Estimates, from a fitted model

Columns: ML-estimated highest Γ-point phonon frequency [cm-1]; ML-estimated incompressibility [GPa]
tetragonal RbGa(NH$_2$)$_4$ (space group P4/n, no. 85) is 3300 23
GaAs$_{0.86}$P$_{0.14}$ is 350 76
IrN12 is 2300 14
Ca$_3$Nb$_2$ZnO$_9$ is 810 150
K2Sn4O5 is 600 28
SrMnSi$_2$TeO$_{10}$ is 1000 90
SrLuGaO$_4$ is 730 130
Al$_2$BeTe$_4$ is 440 40